According to ML-r2SCAN meta-GGA, TiCrAu (P4/nmm) has a mean sound speed of 2.74 km/s. At the ML-r2SCAN meta-GGA level, Ti$_{2}$Co$_{5}$P (Pbam) shows a permittivity at 633 nm (ε2) of 32.4. At the ML-r2SCAN with HSE06 band edges level, a NbSn$_{2}$/Ge(111) stack (remark: this method failed a lab check) shows a hole barrier of -0.02 eV. At the ML-r2SCAN meta-GGA level, LaZrAg (P4/nmm) shows a lowest plasma frequency of 2.88 eV.